# Estimates from a network trained on simulations for real and hypothetical materials

1. β-(Al0.75Ga0.25)2O3–β-AlIn0.5Ga0.5O3 heterointerface, pseudomorphic on β-Al0.25In0.25Ga1.5O3(001): an ML model of a dielectric-dependent hybrid + SOC (remark: this method failed a lab check) hole barrier from the first layer into the second -0.29 eV
2. NaTaO3–YScO3 heterointerface, pseudomorphic on GdScO3(001): an ML model of a dielectric-dependent hybrid + SOC (remark: this method failed a lab check) hole barrier from the first layer into the second -0.14 eV
3. KTaO3–Sr0.5Pb0.5Hf0.25Ti0.75O3 heterointerface, pseudomorphic on GdScO3(001): an ML model of a dielectric-dependent hybrid + SOC (remark: this method failed a lab check) hole barrier from the first layer into the second -1.02 eV
4. β-Ga2O3/β-AlGaO3 on β-Al1.25In0.25Ga0.5O3(010): an ML model of a dielectric-dependent hybrid + SOC (remark: this method failed a lab check) hole barrier from the first layer into the second 0.01 eV
5. KTa0.75Nb0.25O3–AgTa0.75Sb0.25O3 heterointerface, pseudomorphic on AgSbO3(001): an ML model of a dielectric-dependent hybrid + SOC (remark: this method failed a lab check) hole barrier from the first layer into the second -0.55 eV
6. SrGeO3/Ba0.5Pb0.5TiO3 on LaAlO3(001): an ML model of a dielectric-dependent hybrid + SOC (remark: this method failed a lab check) hole barrier from the first layer into the second -1.23 eV
7. BaTiO3/BaHf0.5Sn0.5O3 on Ba0.5Pb0.5Hf0.5Ti0.5O3(001): an ML model of a dielectric-dependent hybrid + SOC (remark: this method failed a lab check) hole barrier from the first layer into the second 0.85 eV
8. Ba0.5Pb0.5TiO3/SrTiO3 on Ca0.5Pb0.5HfO3(001): an ML model of a dielectric-dependent hybrid + SOC (remark: this method failed a lab check) hole barrier from the first layer into the second 0.44 eV
9. β-(In0.125Ga0.875)2O3–β-(In0.25Y0.75)2O3 heterointerface, pseudomorphic on β-Al0.5Ga1.5O3(001): an ML model of a dielectric-dependent hybrid + SOC (remark: this method failed a lab check) hole barrier from the first layer into the second -0.07 eV
10. LaScO3–PbTiO3 heterointerface, pseudomorphic on PbHfO3(001): an ML model of a dielectric-dependent hybrid + SOC (remark: this method failed a lab check) hole barrier from the first layer into the second -1.07 eV
11. SrZrO3–SrZr0.25Sn0.75O3 heterointerface, pseudomorphic on K0.5Ag0.5TaO3(001): an ML model of a dielectric-dependent hybrid + SOC (remark: this method failed a lab check) hole barrier from the first layer into the second 0.21 eV
12. La0.5Bi0.5InO3–La0.5Bi0.5Sc0.5Lu0.5O3 heterointerface, pseudomorphic on Ba0.5Sr0.5Sn0.25Ti0.75O3(001): an ML model of a dielectric-dependent hybrid + SOC (remark: this method failed a lab check) hole barrier from the first layer into the second -0.07 eV
13. LaGaO3–PbTiO3 heterointerface, pseudomorphic on SmScO3(001): an ML model of a dielectric-dependent hybrid + SOC (remark: this method failed a lab check) hole barrier from the first layer into the second -1.16 eV
14. β-AlGaO3–β-(Al0.375Ga0.625)2O3 heterointerface, pseudomorphic on β-Al1.25In0.5Ga0.25O3(001): an ML model of a dielectric-dependent hybrid + SOC (remark: this method failed a lab check) hole barrier from the first layer into the second -0.06 eV
15. La0.5Bi0.5ScO3–YInO3 heterointerface, pseudomorphic on CaTiO3(001): an ML model of a dielectric-dependent hybrid + SOC (remark: this method failed a lab check) hole barrier from the first layer into the second 0.81 eV
16. Sr0.5Ca0.5HfO3–PbTiO3 heterointerface, pseudomorphic on La0.5Bi0.5Al0.5Sc0.5O3(001): an ML model of a dielectric-dependent hybrid + SOC (remark: this method failed a lab check) hole barrier from the first layer into the second -1.58 eV
17. NaSbO3–SrZr0.5Sn0.5O3 heterointerface, pseudomorphic on LaInO3(001): an ML model of a dielectric-dependent hybrid + SOC (remark: this method failed a lab check) hole barrier from the first layer into the second 0.20 eV
18. KNbO3/PbSn0.5Ti0.5O3 on PrScO3(001): an ML model of a dielectric-dependent hybrid + SOC (remark: this method failed a lab check) hole barrier from the first layer into the second -0.61 eV
19. BaTiO3–La0.5Y0.5ScO3 heterointerface, pseudomorphic on KNbO3(001): an ML model of a dielectric-dependent hybrid + SOC (remark: this method failed a lab check) hole barrier from the first layer into the second 0.27 eV
20. KTaO3–SrHf0.25Sn0.75O3 heterointerface, pseudomorphic on SrZr0.25Ti0.75O3(001): an ML model of a dielectric-dependent hybrid + SOC (remark: this method failed a lab check) hole barrier from the first layer into the second 0.44 eV
21. β-(In0.125Ga0.875)2O3–β-AlGaO3 heterointerface, pseudomorphic on β-Al0.75In0.25GaO3(001): an ML model of a dielectric-dependent hybrid + SOC (remark: this method failed a lab check) hole barrier from the first layer into the second 0.11 eV
22. PbZrO3–Ba0.5Sr0.5Zr0.75Sn0.25O3 heterointerface, pseudomorphic on K0.5Ag0.5TaO3(001): an ML model of a dielectric-dependent hybrid + SOC (remark: this method failed a lab check) hole barrier from the first layer into the second 1.36 eV
23. LaGaO3–PbGeO3 heterointerface, pseudomorphic on PbTiO3(001): an ML model of a dielectric-dependent hybrid + SOC (remark: this method failed a lab check) hole barrier from the first layer into the second -0.85 eV
24. CaTiO3–LaAl0.5Sc0.5O3 heterointerface, pseudomorphic on KTaO3(001): an ML model of a dielectric-dependent hybrid + SOC (remark: this method failed a lab check) hole barrier from the first layer into the second 0.18 eV
25. La0.5Bi0.5ScO3/NaTa0.5Sb0.5O3 on BiAlO3(001): an ML model of a dielectric-dependent hybrid + SOC (remark: this method failed a lab check) hole barrier from the first layer into the second 1.76 eV
26. KTaO3–K0.5Ag0.5Ta0.5Nb0.5O3 heterointerface, pseudomorphic on Sr0.5Ca0.5HfO3(001): an ML model of a dielectric-dependent hybrid + SOC (remark: this method failed a lab check) hole barrier from the first layer into the second -0.29 eV
27. Ba0.5Ca0.5TiO3/SrZr0.25Sn0.75O3 on LaScO3(001): an ML model of a dielectric-dependent hybrid + SOC (remark: this method failed a lab check) hole barrier from the first layer into the second 0.94 eV
28. β-Al0.75In0.25GaO3–β-Al0.5In0.5GaO3 heterointerface, pseudomorphic on β-Al0.5In0.5GaO3(010): an ML model of a dielectric-dependent hybrid + SOC (remark: this method failed a lab check) hole barrier from the first layer into the second -0.14 eV
29. La0.5Bi0.5Sc0.5In0.5O3–K0.5Ag0.5Nb0.25Sb0.75O3 heterointerface, pseudomorphic on BiIn0.75Lu0.25O3(001): an ML model of a dielectric-dependent hybrid + SOC (remark: this method failed a lab check) hole barrier from the first layer into the second 0.52 eV
30. β-Ga2O3/β-Al1.25In0.5Ga0.25O3 on β-AlGaO3(010): an ML model of a dielectric-dependent hybrid + SOC (remark: this method failed a lab check) hole barrier from the first layer into the second 0.09 eV
31. BaTiO3–La0.5Y0.5LuO3 heterointerface, pseudomorphic on Sr0.5Pb0.5Zr0.75Ge0.25O3(001): an ML model of a dielectric-dependent hybrid + SOC (remark: this method failed a lab check) hole barrier from the first layer into the second -0.09 eV
32. β-Al0.75In0.5Ga0.75O3–β-(Al0.75Ga0.25)2O3 heterointerface, pseudomorphic on β-Ga2O3(010): an ML model of a dielectric-dependent hybrid + SOC (remark: this method failed a lab check) hole barrier from the first layer into the second 0.18 eV